# Learned estimates of DFT results for real and hypothetical materials

| crystal | method | remark | ideal work of separation (W_sep) [J/m²] |
|---|---|---|---|
| Pnnm In4Se3(010) on F-43m ScNiSb(110) | ML-r²SCAN+rVV10 | this method failed a lab check | 1.07 |
| Fm-3m Ir(111) on P4/mmm Sr2Nb5O9(001) | ML-r²SCAN+rVV10 | this method failed a lab check | 2.27 |
| InSe(0001) (R3m) on top of AlSb(110) (F4̄3m) | ML-r²SCAN+rVV10 | this method failed a lab check | 0.17 |
| Mg₂Ge(110) (Fm3̄m) on top of Sc₂S₃(001) (Fddd) | ML-r²SCAN+rVV10 | this method failed a lab check | 0.87 |
| BN(0001) (P6₃/mmc) on top of Bi₂S₃(100) (Pnma) | ML-r²SCAN+rVV10 | this method failed a lab check | 0.27 |
| Au(110) (Fm3̄m) on top of AlBr(110) (F4̄3m) | ML-r²SCAN+rVV10 | this method failed a lab check | 0.97 |
| CaCN₂(011̄2) (R3̄m) on top of LaCuO₂(011̄2) (R3̄m) | ML-r²SCAN+rVV10 | this method failed a lab check | 0.81 |
| AlGaN₂(100) (Pmc2₁) [wurtzite (11-20)] on top of GeO₂(101̄0) (P3₁21) | ML-r²SCAN+rVV10 | this method failed a lab check | 3.59 |
| YSi₂(101̄1) (P6/mmm) on top of LaPd₃(110) (Pm3̄m) | ML-r²SCAN+rVV10 | this method failed a lab check | 3.13 |
| YSi₂(101̄1) (P6/mmm) on top of Zr₃GeO₈(001) (I4̄2m) | ML-r²SCAN+rVV10 | this method failed a lab check | 1.20 |
| LaTaO₄(100) (P2₁/c) on top of MoO₂(101̄) (P2₁/c), fit 2 | ML-r²SCAN+rVV10 | this method failed a lab check | 0.91 |
| NbFeSb(110) (F4̄3m) on top of Nb₂₁S₈(110) (I4/m) | ML-r²SCAN+rVV10 | this method failed a lab check | 3.74 |
| ScRh₃(100) (Pm3̄m) on top of SnO(001) (P4/nmm) | ML-r²SCAN+rVV10 | this method failed a lab check | 2.38 |
| Mg₃BN₃(101̄2) (P6₃/mmc) on top of YN(100) (Fm3̄m) | ML-r²SCAN+rVV10 | this method failed a lab check | 1.57 |
| RuSi(110) (P2₁3) on top of GeS(001) (Pnma) | ML-r²SCAN+rVV10 | this method failed a lab check | 1.35 |
| Cs₂PtC₂(101̄0) (P3̄m1) on top of HoS(100) (Fm3̄m) | ML-r²SCAN+rVV10 | this method failed a lab check | 0.22 |